# Surrogate-model predictions for known or invented materials

compound & symmetry & theory & result \\
\hline
Sb$_{2}$O$_{3}$F$_{3}$ & R32 & ML-r2SCAN+rVV10, from the Fermi surface & direction-averaged plasma frequency 2.9 eV \\
Pt$_{6}$PdMg & P2$_{1}$2$_{1}$2$_{1}$ & ML-r²SCAN & Drude plasma frequency 3.9 eV \\
Hf$_{4}$IrCu$_{3}$ & Pmmm & ML-r²SCAN & Drude plasma frequency 3.6 eV \\
WPdCuAl & P6$_{3}$mc & ML-r²SCAN & Drude plasma frequency 4.6 eV \\
Mg$_{5}$Zn & P1 & ML-r²SCAN & Drude plasma frequency 6.6 eV \\
Ba$_{3}$In$_{5}$Ni$_{2}$Mo & P3 & ML-r²SCAN & Drude plasma frequency 2.2 eV \\
Sc$_{2}$FeCoIr$_{2}$Al$_{2}$ & P$\bar{4}$m2 & ML-r²SCAN & Drude plasma frequency 2.9 eV \\
YMg$_{2}$Co$_{9}$ & Cm & ML-r²SCAN & Drude plasma frequency 3.7 eV \\
YMgScPd12Pt & Fdd2 & ML-r²SCAN & Drude plasma frequency 3.4 eV \\
ScZr3 & P63/mmc & ML-r²SCAN & Drude plasma frequency 3.1 eV \\
LaYCuNi3Ge4 & P-4m2 & ML-r2SCAN, from the Fermi surface & direction-averaged plasma frequency 4.7 eV \\
Sr2La2As3 & R-3m & ML-r2SCAN+rVV10 & Drude plasma frequency 1.4 eV \\
Hf3Cu2Si3Au & P63/mmc & ML-r²SCAN & Drude plasma frequency 2.9 eV \\
Ba$_{6}$Sr$_{2}$Pd & Fm$\bar{3}$m & ML-r2SCAN+rVV10 & Drude plasma frequency 1.9 eV \\
Mn$_{2}$HgSe$_{2}$S$_{2}$ & Ima2 & ML-r²SCAN & Drude plasma frequency 1.7 eV \\
AlV$_{3}$N & Pm$\bar{3}$m & ML-r²SCAN & Drude plasma frequency 3.0 eV \\